# A fitted model's guesses for real and hypothetical materials (not calculations)

Formula	Symmetry	Case	Theory	Remark	Result
In0.25Al0.75Sb/InAs0.125P0.875 (substrate: In0.5625Ga0.4375As(001))	-	-	ML-HSE06+SOC	this method failed a lab check	valence band offset (In0.25Al0.75Sb relative to InAs0.125P0.875) 1.00 eV
Mn4Ni7Zn	P4mm	-	ML-r²SCAN	-	bulk modulus B_0 163 GPa
orthorhombic Sr3Fe2BHO7	Pmc21, no. 26	-	ML-HSE06	-	estimated band-gap energy 3.25 eV
ZnSiAsP	P-1	-	ML-r²SCANh	-	static dielectric constant 11.3
rhombohedral Li4InRh3O8	R-3m, no. 166	-	ML-r²SCAN	-	electronic contribution to the dielectric constant 5.57
Ir (110)/monolayer Bi2Se3 junction	-	-	ML-r²SCAN+rVV10 with HSE06 band edges	this method failed a lab check	n-SBH -0.53 eV
AlAs0.375Sb0.625/In0.5625Al0.3125Ga0.125As0.8125Sb0.1875 (substrate: InAs(001))	-	-	ML-HSE06+SOC	this method failed a lab check	conduction band offset (In0.5625Al0.3125Ga0.125As0.8125Sb0.1875 relative to AlAs0.375Sb0.625) -0.71 eV
NiSnN2	Pna21	interstitial N	ML-DD-RSH-CAM	further charges may be stable	(-1/0) CTL above the VBM 1.64 eV
rhombohedral Mg2ScSbO6	R3, no. 146	-	ML-r²SCAN	-	r2SCAN-calculated ε_inf 3.66
Cr (110) on a ZnF2 (100) substrate	-	-	ML-r²SCAN+rVV10	this method failed a lab check	work of interfacial separation per unit area 1.73 J m⁻²
trigonal Ag4Cu7Au	P-3m1, no. 164	-	ML-r²SCAN	-	estimated band-gap energy 0.00 eV
Y2PdGe6	Fm-3m	(210) surface	ML-r²SCAN	-	work function Φ 4.18 eV